# Values estimated by a neural network for real and hypothetical materials (not simulated directly)

Formula  Functional  Remark  Result
Pd-Sr-Ta glass (31 at.% Sr and 11 at.% Ta, balance Pd)  ML-r²SCAN  a learned potential made the glass; the modulus is about 15% above a fully relaxed glass's  modulus of elasticity in tension 45.2 GPa
N-Sc glass (42 at.% Sc, balance N, 2.624 g/cc)  ML-r²SCAN+rVV10  a learned potential made the glass  ΔE_f -1.81 eV per atom
silicon boron lithium oxide glass (Si₀.₆₉B₀.₁₈Li₀.₁₃O₁.₇₁₅)  ML-r²SCAN with HSE06's shift  a learned potential made the glass; this method failed a lab check  predicted Tauc optical gap 7.61 eV
Al₀.₁₈₇₅Ga₀.₈₁₂₅As₀.₇₅P₀.₂₅/In₀.₂₅Al₀.₇₅As₀.₆₈₇₅Sb₀.₃₁₂₅ on InP(001)  ML-HSE06 + SOC  this method failed a lab check  CBM of In₀.₂₅Al₀.₇₅As₀.₆₈₇₅Sb₀.₃₁₂₅ relative to Al₀.₁₈₇₅Ga₀.₈₁₂₅As₀.₇₅P₀.₂₅ 0.47 eV